A fitted model's guesses for possibly hypothetical materials (not first-principles results):

1. In0.1875Ga0.8125As–In0.75Ga0.25P heterointerface grown on GaAs(001): ML-HSE06 with spin–orbit coupling (remark: this method failed a lab check) conduction-band edge of In0.75Ga0.25P above that of In0.1875Ga0.8125As 0.1 eV
2. PbCdO3 (Pnma, no. 62): ML-DFT-HSE06 optical permittivity ε_opt 5.9
3. Ba6SiSn3Sb4Se18 (P-1, no. 2): ML-DFT-r2SCAN total (electronic + ionic) dielectric constant 28
4. Ta2Ru3Ge2 (R3m, no. 160), vacancy on the Ta sublattice: ML-r²SCAN with HSE06 band edges (remark: further charges may be stable) charge-state transition level (+1/0) referenced to the VBM 0.5 eV
5. cubic KCl(110) on an orthorhombic antiperovskite Sr3SiO(010) substrate: ML-r²SCAN+rVV10 (remark: this method failed a lab check) separation work 0.6 J/m²
6. tetragonal Sr3Ti2O7(001) with a trigonal SrMg2Sb2(0001) overlayer, lattice match 2: ML-r²SCAN+rVV10 with HSE06 band edges valence-band edge of SrMg2Sb2 above that of Sr3Ti2O7 3.1 eV
7. α-Al(100)/cubic KNiF3(100) contact: ML-r²SCAN+rVV10 with HSE06 band edges (remark: this method failed a lab check) electron injection barrier 2.5 eV
8. melt-quenched amorphous In0.76Ga0.2Hf0.04O1.52: ML-DFT-r2SCAN (remark: a learned potential made the glass) static relative permittivity ε_r 16